Estimated by a model fitted to DFT

surrogate r²SCAN+rVV10 gives a film of Hf$_2$Si(211) on Ca$_3$BiN(110) (remark: this method failed a lab check: work of separation) a work of separation of 1.14 J/m².
surrogate r²SCAN+rVV10 predicts that a film of Sc$_2$C(10$\bar{1}$0) on VTc(111) has a work of separation of 3.29 J/m².